These calculated values have been blurred a little, so none is exact

We ran approximate HSE06 on the F_O-Y_Hf pair in monoclinic HfO2 and found that its +1/0 level relative to the VBM is 0.67 eV.
We ran approximate HSE06 on the B_C substitutional defect paired with substitutional Cl on the C site at nearest-neighbour distance in 4H-SiC (P63mc) and found that its +1/0 level relative to the VBM is 2.72 eV.
When the Au_Si-Na_i complex in diamond cubic Si (Fd-3m) is calculated with approximate HSE06 (remark: at or just beyond a band edge in HSE06), the location of ε(+2/+1) above the valence band edge is -0.65 eV.